Values estimated by a neural network for possibly hypothetical materials (not calculations).

ML-r2SCAN meta-GGA predicts that Ta₆Cr₇ [#166] has a bulk modulus K of 235 GPa.

ML-r2SCAN meta-GGA gives CsSr(CN)₃ [#225] a r2SCAN-calculated ε_inf of 2.42.

ML-r2SCAN meta-GGA predicts that the (101̄) surface plane of Ga₃P₄ [#5] has a surface energy σ of 0.71 J m⁻².

ML-r2SCAN+U on a learned potential's paths gives interstitial Fe (Feᵢ) diffusion in KFe₄(PO₄)₃ [#14] (ion charge: 1, path: the easiest) a barrier height for migration of 1.32 eV.

ML-r2SCAN meta-GGA predicts that the AlW/amorphous SiO₂ interface (remark: a learned potential made the glass; this method failed a lab check) has an effective metal work function of 3.98 eV.

ML-r2SCAN+rVV10 predicts that a neutral Ce vacancy in Ce2Te3 [Pnma] (Ce-rich) has a formation enthalpy of 4.91 eV.

ML-r2SCAN+rVV10 predicts that Pnma Ir3Si4(100) on F-43m CdS(110) (remark: this method failed a lab check) has an interfacial work of separation of 1.38 J m⁻².

ML-r2SCAN meta-GGA gives Ca2YTaO6 [P21/c] a formation energy from the elements of -3.48 eV atom⁻¹.

ML-r2SCAN meta-GGA predicts that VCoReSi₈Ru [#47] has a predicted bandgap energy of 0.00 eV.

ML-r2SCAN with HSE06 band edges predicts that Ni2In on O-terminated diamond(111) (remark: this method failed a lab check) has an n-type Schottky barrier of 4.03 eV.

ML-r2SCAN meta-GGA gives Al₂SiO₄F₂ [#136] a shear modulus μ of 132 GPa.

ML-HSEsol predicts that Ag3PSe4 [P-43n] has a high-frequency dielectric constant of 7.33.

ML-HSE06 hybrid DFT predicts that RaTe [Pm-3m] has a predicted bandgap energy of 1.85 eV.

ML-HSE06+SOC predicts that In0.75Al0.25P/Si0.6875Ge0.3125 on Si0.75Ge0.25(110) (remark: this method failed a lab check) has a valence band discontinuity ΔEv (positive if higher in the first layer) of -0.26 eV.

ML-r2SCAN+rVV10 with HSE06 band edges gives a film of ScPdSb(100) on FeTe₂(100) [Pa3̄] a valence band discontinuity ΔEv (positive if higher in the film) of 1.06 eV.

ML-HSE06 hybrid DFT gives Ba4Ag2O [P21/m] a predicted bandgap energy of 0.00 eV.

ML-r2SCAN meta-GGA predicts that the (001) surface plane of PtTa₇Nb₇WO₄₀ [#8] has a VBM depth below vacuum of 7.66 eV.

ML-r2SCAN with HSE06 band edges gives PtIn₂ in contact with Si(001), with segregated Sc (remark: this method failed a lab check) an n-type Schottky barrier of 0.53 eV.

ML-HSE06 hybrid DFT predicts that Cs₃NaMn₂Cl₉ [#164] has a predicted bandgap energy of 0.00 eV.

ML-HSE06 hybrid DFT predicts that the (110) surface of Ca2ZnGeN4F12 [I-42m] (from the bulk band edges) has a VBM depth below vacuum of 9.50 eV.

ML-r2SCAN+D3 predicts that a-Ge-Sb (37 at.% Sb, balance Ge) (remark: a learned potential made the glass) has a predicted band gap (tail states excluded) of 1.14 eV.

ML-r2SCAN meta-GGA gives Ta₂Si in contact with InGaAs₂(001) an interfacial energy σ of 1.15 J m⁻².

ML-r2SCAN meta-GGA predicts that Li2Cd3SiTe3S3 [P1] has a mh* of 0.81 mₑ.

ML-r2SCAN meta-GGA predicts that the La–Rh exchange defect in LaRh [#221] (charge: 0) has a total energy change on exchanging the positions of two nearby atoms of 3.66 eV.